Estimates, from a fitted model

Columns: ML-estimated fundamental gap [electron volts]; ML-estimated high-frequency dielectric constant
Cs2SnI4Br0.3Cl1.7 1.61, 4.0
LiBaBiS3 1.49, 7.2
LaN5Ge3 3.14, 5.5
Rb8LuGa2O16 3.73, 2.6
NaH2N0.98O0.02 (space group P2_1/m) 3.77, 2.3
CdTe4Sc2 0.80, 9
DyMnTeO 1.39, 7.6
Pb0.4Ca0.3Ba0.3Mo0.25W0.75O4 3.56, 4.3
Sn0.39Cu3Sb0.61S4 (space group I-42m) 0.90, 9
Bi0.9Dy0.1VO4 2.66, 5.4
Mn4Zn2SiGe2O12 3.78, 3.4
TlFe3O5 1.81, 5.6
Na2Bi2GeS6 1.74, 7.0
Zn0.94Hg0.06Se 2.22, 6.2
Sr1.25Ba0.75SmTaO6 4.45, 4.2
CsSnBr2.6Cl0.4 1.88, 5.0
Cs0.92RbMg0.08P2Se8 2.25, 5.1
DyCuOSe0.8S0.2 2.46, 6.7
Li2RuWO6 1.29, 5.9
KCsI3 3.19, 3.0
Ag2Hg0.75Cd0.25I4 2.38, 4.8
ZnCu1.7Ag0.3SnSe4 1.00, 9
SbHO2 3.43, 4.1
RbPb2Cl0.34Br4.66 3.51, 4.5
Al0.26Ga3.74La2O9 4.72, 3.6
Ne0.75Rb0.25 12.23, 1.9
Pb0.95Co0.05O2 1.72, 6.8
ZnO0.9F0.1 3.45, 3.5
Zn0.752Co0.188Fe0.01Cr0.05O 3.07, 4.0
Al0.06Ga0.94N 3.45, 5.0
Cs2CdS2 (space group Ibam) 3.51, 3.9
SmH3 2.48, 7.5